Estimated by a model fitted to DFT

Pm-3m BaMoO3(100) on P21/m ZrSe3(001) | ML-r2SCAN+rVV10 (remark: this method failed a lab check: work of separation) | work of separation W_sep: 1.38 J m-2
hexagonal LiPd(10-10)/cubic ThRh3(100) junction | ML-r2SCAN+rVV10 | work of separation W_sep: 3.28 J m-2
P213 OsSi(110) on Pm-3m KTaO3(110) | ML-r2SCAN+rVV10 | work of separation W_sep: 1.57 J m-2
tetragonal FePt(001)/orthorhombic CsPbBr3(010) junction | ML-r2SCAN+rVV10 (remark: this method failed a lab check: work of separation) | work of separation W_sep: 1.42 J m-2
Na(110)/NiSi(111) | ML-r2SCAN+rVV10 (remark: this method has passed no lab check, and failed one on pairs that react) | work of separation W_sep: 1.46 J m-2
hexagonal Ti3Se4(10-10)/tetragonal NbTe4(100) junction | ML-r2SCAN+rVV10 | work of separation W_sep: 1.03 J m-2
cubic Cr(110)/hexagonal Hf5Ge3(10-11) junction | ML-r2SCAN+rVV10 | work of separation W_sep: 3.37 J m-2
tetragonal ZrH2(101)/cubic TbZn(111) junction | ML-r2SCAN+rVV10 | work of separation W_sep: 2.06 J m-2
hexagonal NiAs(10-10)/rhombohedral CuRhO2(10-11) junction | ML-r2SCAN+rVV10 (remark: this method failed a lab check: work of separation) | work of separation W_sep: 1.58 J m-2
cubic GaSb(110)/cubic InAs(110) junction | ML-r2SCAN+rVV10 | work of separation W_sep: 1.4 J m-2
Fm-3m HoTe(100) on P-3m1 SrMg2As2(10-11) | ML-r2SCAN+rVV10 (remark: this method failed a lab check: work of separation) | work of separation W_sep: 0.76 J m-2
tetragonal IrO2(101)/cubic Pt(111) junction | ML-r2SCAN+rVV10 | work of separation W_sep: 2.33 J m-2
cubic Cu(110)/rhombohedral Ni3S2(21-31) junction | ML-r2SCAN+rVV10 | work of separation W_sep: 1.68 J m-2
orthorhombic TiGe2(111)/hexagonal La(0001) junction | ML-r2SCAN+rVV10 | work of separation W_sep: 2.49 J m-2
monoclinic TaSe3(001)/monoclinic MgWO4(110) junction | ML-r2SCAN+rVV10 (remark: this method failed a lab check: work of separation) | work of separation W_sep: 0.38 J m-2
cubic La(100)/tetragonal ZnGeP2(100) junction | ML-r2SCAN+rVV10 (remark: this method failed a lab check: work of separation) | work of separation W_sep: 3.26 J m-2